The numbers that follow are not calculations or measurements: all are machine-learned estimates of what the specified method would give. Some random noise has been added.

This section concerns an interface holding C at 10.4 atoms per nm² between Ag(111) and HfSi(111) (remark: not checked against measurements), whose relaxed work of separation (cost per unit area of detaching the film, with the impurity on the more favourable face) in ML-predicted DFT (r2SCAN) is about 0.8 J/m^2.
For substitutional Se at the boundary between SiGe(001) and a film of WIr (remark: an idealized interface), the ML-predicted DFT (r2SCAN) dopant segregation energy is about -2.3 eV.
ML-predicted hybrid DFT (HSE06) cluster binding energy (isolated neutral vacancy and dopants minus the neutral cluster) for a vacant site bordered by two Ga and one Sb in substitutional positions in diamond-cubic Ge: 2.7 eV.
ML-predicted hybrid DFT (HSE06) predicts the binding energy of the complex (neutral pair from neutral constituents, > 0 is attractive) for a vacancy of Zr next to Sr on Zr's site in HfZrO4 (Pc, an ordered alloy) to be -0.3 eV.
For As at a site normally held by Si at the Si(001) face beneath a layer of Al0.6Nd0.4O1.5 (remark: an idealized interface; a learned potential made the glass), ML-predicted DFT (r2SCAN) gives the segregation energy (final minus initial energy as the dopant leaves the semiconductor interior for the best interface site) as about 0.0 eV.
For the binding energy E_b (neutral pair from neutral constituents, positive = bound) of a nearest-neighbor Au_Si–Zn_i pair in diamond cubic silicon, ML-predicted hybrid DFT (HSE06) yields about 1.46 eV.
Within ML-predicted hybrid DFT (HSE06), the binding energy Eb (neutral pair from neutral constituents, positive = bound) for a vacancy of W next to interstitial Sc in 2H-WSe2 (P63/mmc) comes to 4.4 eV.
The value we adopt for the ML-predicted DFT (r2SCAN) interface segregation energy (lowest-energy interface site minus semiconductor bulk site) of an interstitial Mn atom at the Ge(110) face beneath a layer of Hf (remark: an idealized interface) is -2.8 eV.
